Values estimated by a neural network for real and hypothetical materials.

Compound  Symmetry  Method  Static dielectric constant
monoclinic ordered LiCaCu3Te2.5S0.5  Cc, #9  ML-DFT (r2SCAN)  15.4
tetragonal Sr4Sb2O  I4/mmm, #139  ML-DFT (r2SCAN)  23.4
monoclinic Cs3CuN2  P21/c, #14  ML-DFT (r2SCAN)  11.8
SrGaF5  P2  ML-DFT (r2SCAN)  7.9
Cu2CdPSe2S2  Fmm2  ML-DFT (r2SCAN)  11.2
monoclinic Zn2IrPt2RhO12  Cc, #9  ML-DFT (PBEsol)  29.9
orthorhombic cadmium ferrite  Imma, #74  ML-r2SCAN+U and HSE06  15.4
orthorhombic CeY2UO8  Pmmm, #47  ML-r2SCAN and PBEsol  26.4